Machine-learning estimates:

ML-r2SCAN predicts that orthorhombic PbRuLa3 in Cmcm has an intraband plasma frequency of 2.57 eV.
ML-r2SCAN predicts that a Ni3Sn4/4H-SiC (000-1) stack has an interfacial energy per unit area (γ_int) of 1.59 J m⁻².
ML-r2SCAN gives orthorhombic ZnCd2Se3 in Imm2 a shear modulus G of 19.0 GPa.
ML-r2SCAN+rVV10 predicts that germanium-arsenic-tellurium glass (5 at.% Ge, 20 at.% As and 75 at.% Te) (remark: a learned potential made the glass) has a Young modulus of 19.0 GPa.
ML-r2SCAN+rVV10 predicts that I4/m Ti5Te4(100) on Fd-3m Ge(111) (remark: this method failed a lab check) has an interfacial work of separation of 0.88 J m⁻².
ML-r2SCAN gives Si-B-Sr-Ti-O glass (cation ratio Si:B:Sr:Ti = 58:30:7:5) (remark: a learned potential made the glass) a total dielectric constant (electronic + ionic) of 4.72.
ML-r2SCAN predicts that monoclinic Ni4Mn2Y3Ge6 in P21 has a predicted bandgap energy of 0.00 eV.
ML-r2SCAN gives monoclinic Ir5Y2CsS11 in C2/m (remark: without LO-TO splitting) an ω_max(Γ) of 410 1/cm.
ML-r2SCAN predicts that tetragonal Rh2ScSi in I4/mmm has a resistivity ρ at 300 K of 13.4 μΩ·cm.
ML-r2SCAN predicts that Ba-Hf-La-Si-O glass (cation ratio Ba:Hf:La:Si = 55:26:15:4) (remark: a learned potential made the glass) has a total dielectric constant (electronic + ionic) of 16.8.
ML-r2SCAN gives crystalline Hf3TiN4 on amorphous Al2O3 with 2 O/nm² between them (remark: a learned potential made the glass; this method failed a lab check) an effective work function (EWF) of 3.73 eV.
ML-r2SCAN+rVV10 with HSE06 band edges gives Pnma Li3PO4(100) on C2/m As2Te3(100) a ΔEv (film relative to the substrate) of -2.57 eV.